Predictions of a model fitted to DFT for real and hypothetical materials.

[ML-DFT (r2SCAN)] As2 Ca3 Na3 Sb1 (P-62m, #189): longitudinal wave speed cL = 4.88 km s⁻¹